Machine-learned estimates follow: all values approximate what the named method would give, and none is a calculation or measurement. Some random noise has been added.

At the estimated HSE06 hybrid DFT level, the defect binding energy (pair and separate parts all uncharged, positive means bound) for the H-on-Se substitution next to an added Al atom on top of the layer in 1L-WSe2 is 1.7 eV.
The short answer is that the estimated HSE06 hybrid DFT binding energy (positive if they attract) (between neutral defects) for the As(O)–Bi(O) center in ordered Hf₀.₅Zr₀.₅O₂ (Pc, chemically ordered alloy) is 2.1 eV.
For the complex formed by N-site Bi and Cl at an interstitial site in h-BN, the binding energy (positive if they attract) (between neutral defects) at the estimated HSE06 hybrid DFT level of theory is 1.3 eV.
For reference, the estimated HSE06 hybrid DFT binding energy of the complex (neutral defects, positive = bound) for a defect pair of oxygen-site hydrogen and a niobium interstitial defect (H_O–Nb_i) in rutile TiO2 is 0.89 eV.
Evaluating the Eb (neutral pair from neutral constituents, energy released on pairing) for interstitial Ni next to interstitial Sc in ceria (CeO2) (Fm-3m) with estimated HSE06 hybrid DFT gives 0.59 eV.
Estimated HSE06 hybrid DFT puts the complex binding energy for neutral pair from neutral constituents (energy cost of separating the pair) for Cu on Zn's site next to interstitial Na in zinc-blende ZnSe (F-43m) at about 2.46 eV.
Going by estimated HSE06 hybrid DFT, the pair binding energy for neutral defects (isolated defects minus complex) for Be on Ga's site next to interstitial N in wurtzite GaN (P63mc) should be 1.87 eV.
For the Eb (neutral pair from neutral constituents, > 0 is attractive) for a Ni interstitial defect adjacent to a Ni interstitial defect in corundum (aluminum oxide), the estimated HSE06 hybrid DFT value is 1.0 eV.
With exchange and correlation described by estimated HSE06 hybrid DFT, the binding energy (positive if they attract) (between neutral defects) for the tellurium–titanium complex (Te_{As}–Ti_{Al}) in zinc-blende aluminum arsenide is 0.6 eV.
Result for the iron-zirconium pair (Fe_{i}–Zr_{i}) in 2H-aluminum nitride, estimated HSE06 hybrid DFT level, binding energy (positive if they attract) (between neutral defects): about 0.8 eV.
Note that the estimated HSE06 hybrid DFT defect-pair binding energy (all species neutral, positive for attraction) for a vacant Mo site and Ni occupying one Te site in adjacent positions in the 1L-MoTe2 lattice is 2.8 eV.
Here the association energy (positive means attraction) for neutral defects for the vanadium interstitial paired with the Sc interstitial in θ-Al2O3 is given by estimated HSE06 hybrid DFT as 0.9 eV.
The estimated HSE06 hybrid DFT result for the complex binding energy (sum of the two neutral formation energies minus that of the neutral pair) of P at a site normally held by W paired with an adsorbed Ta atom at nearest-neighbour distance in 1L-WSe2 is 3.6 eV.
Within the estimated HSE06 hybrid DFT approximation, the complex binding energy for neutral pair from neutral constituents (isolated defects minus complex) for an In-site vacancy adjacent to a P-for-O substitution in bixbyite indium oxide (Ia-3) takes the value 6.22 eV.
We report the estimated HSE06 hybrid DFT association energy for neutral defects (isolated defects minus complex) for a H–H defect pair (H(i)–H(i)) in anatase (O2Ti) as 1.2 eV.
Note that the estimated HSE06 hybrid DFT association energy for neutral pair from neutral constituents (positive means attraction) for a nearest-neighbor Zn_Ti–Zn_Ti pair in anatase (O2Ti) is about -0.8 eV.
Note that the estimated HSE06 hybrid DFT E_bind for neutral pair from neutral constituents (positive means attraction) for substitutional P on the O site paired with substitutional Bi on the O site in cubic indium oxide is 0.3 eV.
Estimated HSE06 hybrid DFT | the (V_P + Sc_In) complex in InP | association energy (positive means attraction) for neutral pair from neutral constituents | about 0.72 eV
